Estimated by a model fitted to DFT

- tetragonal Bi2O2Se(103) with a cubic SrZrO3(110) overlayer: surrogate r2SCAN+rVV10 work of separation 1.4 J/m²
- orthorhombic ZrSi(010) with a fcc Cu(100) overlayer: surrogate r2SCAN+rVV10 work of separation 2.9 J/m²
- R-3m PtTe(0001) on Pnma Ca3SiO(110): surrogate r2SCAN+rVV10 (remark: this method failed a lab check: work of separation) work of separation 1.4 J/m²
- Pm-3n Mo3Ge(100) on Cmc21 Rb2Se3(010): surrogate r2SCAN+rVV10 (remark: this method failed a lab check: work of separation) work of separation 1.7 J/m²
- tetragonal BaTiO3(210) with a β-BaCu4S3(011) overlayer: surrogate r2SCAN+rVV10 work of separation 1.1 J/m²
- Fm-3m Al(110) on P-3m1 PdTe2(0001): surrogate r2SCAN+rVV10 work of separation 1.1 J/m²
- P-3m1 PtTe2(0001) on Immm K2PtS2(011): surrogate r2SCAN+rVV10 (remark: this method failed a lab check: work of separation) work of separation 0.4 J/m²
- Rh(001) on top of rutile-type SnO2(100): surrogate r2SCAN+rVV10 (remark: this method failed a lab check: a work of adhesion's change between two substrates) work of separation 2.1 J/m²